ML estimates for known or invented materials (not simulated directly)

LaOs2/GaP(001); ML-r²SCAN with HSE06 band edges (remark: this method failed a lab check); φBn 0.98 eV
Ca2LaMg2Tc2 in No. 166; ML-r²SCAN+rVV10; ΔEf 0.08 eV/atom
F8ScTa in No. 89; ML-r²SCAN+rVV10; predicted bandgap 5.80 eV
PbS2Se in No. 113, (100) facet; ML-r²SCAN+rVV10; ionization potential 5.39 eV
Ti/InAlAs2(001); ML-r2SCAN; specific interfacial energy -0.72 J m-2
glassy Si-Al-Y-O (cation ratio Si:Al:Y = 49:44:7); ML-r2SCAN (remark: a learned potential made the glass); ΔEf -3.06 eV/atom
NiSb2Zr3 in No. 62; ML-r²SCAN+rVV10; modulus of rigidity 61 GPa
glassy germanium-arsenic-selenium-sulfur (10 at.% Ge, 33 at.% As, 36 at.% Se and 21 at.% S); ML-r²SCAN+rVV10 (remark: a learned potential made the glass); energy of formation -0.10 eV/atom
amorphous La44Bi30Te26 oxide; ML-r²SCAN+rVV10 (remark: a learned potential made the glass); energy of formation -2.32 eV/atom
IrNaO6Zn3 in No. 167; ML-r2SCAN; modulus of rigidity 47.0 GPa
Ba3Hf13N26Sc5Ta in No. 57; ML-r2SCAN (remark: without LO-TO splitting); maximum zone-center phonon frequency (no LO-TO splitting) 806 cm⁻¹
InAs0.625P0.375/In0.5Ga0.5As0.375Sb0.625 on In0.375Al0.625As(001); ML-HSE06 + SOC (remark: this method failed a lab check); Ev(InAs0.625P0.375) - Ev(In0.5Ga0.5As0.375Sb0.625) -0.78 eV
fcc Zn, P in dilute solid solution; ML-r2SCAN; heat of solution ΔH_sol from the pure element 0.83 eV
BeP2Si in No. 33, phosphorus vacancy (V_P); ML-r²SCAN with HSE06 band edges (remark: further charges may be stable); (+1/0) thermodynamic transition level above the valence band edge 0.95 eV
crystalline NbTc/amorphous HfSiO4 interface; ML-r2SCAN (remark: a learned potential made the glass; this method failed a lab check); effective workfunction Φ_eff 4.25 eV
AuGaPd2 in No. 123; ML-r²SCAN+rVV10; ΔEf -0.45 eV/atom
Ca2Nb2O7 in No. 162, chlorine-on-oxygen substitution (Cl_O); ML-r²SCAN with HSE06 band edges (remark: further charges may be stable); (+1/0) thermodynamic transition level above the valence band edge 4.10 eV
AlO6Y3 in No. 36, magnesium-on-aluminum substitution (Mg_Al); ML-r²SCAN with HSE06 band edges (remark: further charges may be stable); (0/-1) thermodynamic transition level above the valence band edge 1.12 eV
Cs2NaAs3(CN)6 in P63/mmc; ML-r2SCAN; hole effective mass mh* 2.16 m0
AgCdTi2 in No. 99; ML-r2SCAN; modulus of rigidity 44.5 GPa
1T-TaS2/SnSe monolayer; ML-r²SCAN+rVV10 with HSE06 band edges (remark: this method failed a lab check); φBn 1.49 eV
SrTiO3–Ba0.5Pb0.5TiO3 heterointerface, (001) orientation, at the in-plane lattice constant of BaSnO3; an ML model of a dielectric-dependent hybrid + SOC (remark: this method failed a lab check); Ev(SrTiO3) - Ev(Ba0.5Pb0.5TiO3) -0.27 eV
RuSr on amorphous ZrO2 with 4.5 O/nm² between them; ML-r2SCAN (remark: a learned potential made the glass; this method failed a lab check); effective workfunction Φ_eff 3.52 eV
GaGePd in No. 198; ML-r²SCAN+rVV10; predicted bandgap 0.00 eV